Machine-learning estimates, not calculations

| Crystal | Space group | System | Method | Remark | Result |
|---|---|---|---|---|---|
| bixbyite Sc$_2$O$_3$ | - | beryllium–zirconium defect pair (Be$_{\mathrm{i}}$–Zr$_{\mathrm{Sc}}$) | ML-estimated HSE06 hybrid DFT | shallow levels aren't counted | transition level ε(0/+) measured from the VBM 5.07 eV |
| 3C-SiC | F-43m | Bi on C's site next to interstitial K | estimated HSE06 hybrid DFT | shallow levels aren't counted | transition level ε(+/2+) measured from the VBM 1.66 eV |
| alpha-quartz SiO$_2$ | P3$_2$21 | potassium–fluorine defect pair (KSi–FO) | surrogate HSE06 hybrid DFT | shallow levels aren't counted | transition level ε(+/2+) measured from the VBM 0.37 eV |
| polar orthorhombic HfO$_2$ | Pca2$_1$ | sodium–carbon defect pair (NaHf–CO) | ML-predicted HSE06 hybrid DFT | shallow levels aren't counted | transition level ε(-/0) measured from the VBM 3.65 eV |